Output of a DFT surrogate for materials that may not exist (not first-principles results).

ML-r2SCAN+rVV10 run on amorphous magnesium tantalum silicon oxynitride (Ta/(Mg+Ta+Si) = 0.32, Si/(Mg+Ta+Si) = 0.06, N/(N+O) = 0.5) (remark: a learned potential made the glass) finished: formation energy = -2.07 eV/atom
ML-r2SCAN+rVV10 run on La3SiBr3 (space group I4132) finished: predicted band gap = 0.00 eV
ML-r2SCAN+rVV10 run on CoAl(110) on MgGa2O4(001) (spinel structure) (remark: this method failed a lab check) finished: work of separation W_sep = 0.93 J/m2
ML-r2SCAN meta-GGA run on amorphous SiO2/HfO2 with an oxide layer of 50% Dy and 50% Y, at 3.6×10¹⁴ cations/cm² (remark: a learned potential made the glass; this method failed a lab check; the HfO2 is largely crystalline) finished: threshold-voltage change (ΔV_TH) = -0.390 V